Machine-learning estimates for known or invented materials (not calculations)

- (001) Al3Dy3In2La2O15 surface [C2], from the bulk band edges: ML-HSE (remark: 4f levels left out) ionization energy 6.3 eV
- (101) ordered Mg0.25Cd0.25Zn0.5Te surface [I-42m], from the bulk band edges: ML-HSE ionization energy 5.9 eV
- (0001) BrFe3Mn8Na3O15 surface [R3], from the bulk band edges: ML-r2SCAN+U ionization energy 4.8 eV
- (11-1) IrPTe4 surface [P2/c], from the bulk band edges: ML-r2SCAN+U ionization energy 4.9 eV
- (101) As2Mg surface [P4_32_12], from the bulk band edges: ML-HSE ionization energy 5.3 eV
- C12H19Cl3N2O [P1], (001) surface, from the bulk band edges: ML-HSE ionization energy 6.3 eV
- NaLi5Zn3S6 [P31m], (0001) surface, from the bulk band edges: ML-HSE ionization energy 4.4 eV
- (010) F15YZr3 surface [P-1], from the bulk band edges: ML-HSE ionization energy 11.7 eV